ML estimates for possibly hypothetical materials (not first-principles results):

CoGe(110) (C2/m)/SnO(001) (P4/nmm) junction; ML-r2SCAN+rVV10 (remark: this method failed a lab check); interface separation energy: 1.3 J m⁻²
I4/mmm Ca4As2O(101) on Fm-3m ScN(100); ML-r2SCAN+rVV10 (remark: this method failed a lab check); interface separation energy: 0.9 J m⁻²
P6/mmm YCu5(10-10) on Fm-3m Al(100), fit 4; ML-r2SCAN+rVV10 (remark: this method failed a lab check); interface separation energy: 2.8 J m⁻²
LaCd(110) (Pm-3m)/BaB2Se6(001) (Cmce) junction; ML-r2SCAN+rVV10 (remark: this method failed a lab check); interface separation energy: 1.9 J m⁻²
ZrRh3(111) (Pm-3m)/Sb2Se3(100) (Pnma) junction; ML-r2SCAN+rVV10 (remark: this method failed a lab check); interface separation energy: 2.2 J m⁻²
SrSn(010) (Cmcm)/TbPO4(110) (I41/amd) junction; ML-r2SCAN+rVV10 (remark: this method failed a lab check); interface separation energy: 0.6 J m⁻²
Ga(111) (Cmce)/PbTiO3(100) (P4mm) junction; ML-r2SCAN+rVV10 (remark: this method failed a lab check); interface separation energy: 0.9 J m⁻²
I4/mmm K2MgH4(001) on I-42d CuInSe2(101); ML-r2SCAN+rVV10 (remark: this method failed a lab check); interface separation energy: 0.4 J m⁻²
Cu2GeS3(010) (Cc)/CuInSe2(101) (I-42d) junction; ML-r2SCAN+rVV10 (remark: this method failed a lab check); interface separation energy: 0.6 J m⁻²
AlF3(01-12) (R-3c)/YSF(0001) (P63/mmc) junction; ML-r2SCAN+rVV10 (remark: this method failed a lab check); interface separation energy: 1.2 J m⁻²
Pm-3m MgAg(100) on Fm-3m CaF2(111); ML-r2SCAN+rVV10 (remark: this method failed a lab check); interface separation energy: 0.5 J m⁻²
Fm-3m Al(111) on I-42d CuAlSe2(101); ML-r2SCAN+rVV10 (remark: this method failed a lab check); interface separation energy: 0.8 J m⁻²
RbLaS2(10-14) (R-3m)/CaMg2N2(0001) (P-3m1) junction; ML-r2SCAN+rVV10 (remark: this method failed a lab check); interface separation energy: 0.6 J m⁻²
Ti2O(10-10) (P-3m1)/YScO3(001) (Pnma) junction; ML-r2SCAN+rVV10 (remark: this method failed a lab check); interface separation energy: 2.8 J m⁻²
FeRh(100) (Pm-3m)/V3Si(100) (Pm-3n) junction; ML-r2SCAN+rVV10 (remark: this method failed a lab check); interface separation energy: 5.2 J m⁻²
Pnma Ca2Sn(001) on R-3m Ba3As2O8(01-12); ML-r2SCAN+rVV10 (remark: this method failed a lab check); interface separation energy: 0.9 J m⁻²
In(110) (I4/mmm)/MoS2(0001) (R3m) junction; ML-r2SCAN+rVV10 (remark: this method failed a lab check); interface separation energy: 0.4 J m⁻²
FeAl3Si2(001) (Pbcn)/ZnSiN2(010) (Pna21) junction; ML-r2SCAN+rVV10 (remark: this method failed a lab check); interface separation energy: 2.8 J m⁻²
LaSb5O12(10-14) (R-3m)/SnO2(101) (P42/mnm) junction; ML-r2SCAN+rVV10 (remark: this method failed a lab check); interface separation energy: 1.4 J m⁻²
Fm-3m TiN(100) on F-43m VFeSb(110); ML-r2SCAN+rVV10 (remark: this method failed a lab check); interface separation energy: 1.9 J m⁻²
NbPd3(001) (I4/mmm)/TeO2(101) (P41212) junction; ML-r2SCAN+rVV10 (remark: this method failed a lab check); interface separation energy: 3.1 J m⁻²
HfSiO4(101) (I41/amd)/VB2(10-12) (P6/mmm) junction; ML-r2SCAN+rVV10 (remark: this method failed a lab check); interface separation energy: 2.4 J m⁻²
I4/m Hf5Te4(110) on Pm-3m ThTe(110), fit 3; ML-r2SCAN+rVV10 (remark: this method failed a lab check); interface separation energy: 1.3 J m⁻²
TbTe(100) (Fm-3m)/LiF(100) (Fm-3m) junction; ML-r2SCAN+rVV10 (remark: this method failed a lab check); interface separation energy: 0.2 J m⁻²
NbTe4(100) (P4/mcc)/KBr(100) (Fm-3m) junction; ML-r2SCAN+rVV10 (remark: this method failed a lab check); interface separation energy: 0.2 J m⁻²
SiO2(100) (P41212)/ZrN(100) (Fm-3m) junction; ML-r2SCAN+rVV10 (remark: this method failed a lab check); interface separation energy: 2.7 J m⁻²
BiTaO4(010) (Pnna)/HfO2(110) (Fm-3m) junction; ML-r2SCAN+rVV10 (remark: this method failed a lab check); interface separation energy: 1.4 J m⁻²
P63/mmc MoTe2(0001) on Pnma Ca2Ge(100); ML-r2SCAN+rVV10 (remark: this method failed a lab check); interface separation energy: 0.6 J m⁻²
Fm-3m LaMg3(100) on Fm-3m Li2O(111); ML-r2SCAN+rVV10 (remark: this method failed a lab check); interface separation energy: 0.5 J m⁻²
LaCd(100) (Pm-3m)/ZrO2(100) (P42/nmc) junction; ML-r2SCAN+rVV10 (remark: this method failed a lab check); interface separation energy: 1.8 J m⁻²
Ti2AlN(0001) (P63/mmc)/Ba3MgNb2O9(01-11) (P-3m1) junction; ML-r2SCAN+rVV10 (remark: this method failed a lab check); interface separation energy: 2.6 J m⁻²
Al(111) (Fm-3m)/InGaO3(10-12) (P63/mmc) junction; ML-r2SCAN+rVV10 (remark: this method failed a lab check); interface separation energy: 2.0 J m⁻²